Q: What does ML-r2SCAN+rVV10 with HSE06 band edges give for monolayer ZrSe2 on PtTe2 (remark: this method failed a lab check)?
A: The electron barrier is 0.23 eV.

Q: What does ML-r2SCAN+rVV10 with HSE06 band edges give for the Y(0001)–1L-SnS interface (remark: this method failed a lab check)?
A: The electron barrier is 0.91 eV.

Q: What does ML-r2SCAN+rVV10 with HSE06 band edges give for the TaSe₂–1L-ZrSe₂ interface (remark: this method failed a lab check)?
A: The electron barrier is 0.64 eV.

Q: What does ML-r2SCAN+rVV10 with HSE06 band edges give for the HfTe₂–1L-SnSe interface (remark: this method failed a lab check)?
A: The electron barrier is 1.44 eV.

Task: estimate the ML-r2SCAN+rVV10 with HSE06 band edges result for the Tl(101̄0)–1L-SnS interface (remark: this method failed a lab check).
Answer: electron barrier 0.66 eV

Q: What does ML-r2SCAN+rVV10 with HSE06 band edges give for the IrO₂(110)–1L-antimonene interface (remark: this method failed a lab check)?
A: The electron barrier is 0.81 eV.

Q: What does ML-r2SCAN+rVV10 with HSE06 band edges give for the Ta₂Se–1L-HfS₂ interface (remark: this method failed a lab check)?
A: The electron barrier is 0.23 eV.

Q: What does ML-r2SCAN+rVV10 with HSE06 band edges give for monolayer WSi2N4 on TiC(100) (remark: this method failed a lab check)?
A: The electron barrier is 1.39 eV.

Q: What does ML-r2SCAN+rVV10 with HSE06 band edges give for the Ag(111)–1L-PbI₂ interface (remark: this method failed a lab check)?
A: The electron barrier is -0.25 eV.

Q: What does ML-r2SCAN+rVV10 with HSE06 band edges give for the 1T-TaS₂–1L-PtS₂ interface (remark: this method failed a lab check)?
A: The electron barrier is 0.96 eV.

Task: estimate the ML-r2SCAN+rVV10 with HSE06 band edges result for monolayer WSi2N4 on Td-MoTe2 (remark: this method failed a lab check).
Answer: electron barrier 1.68 eV

Task: estimate the ML-r2SCAN+rVV10 with HSE06 band edges result for the Os(0001)–1L-PdSe₂ interface (remark: this method failed a lab check).
Answer: electron barrier 1.10 eV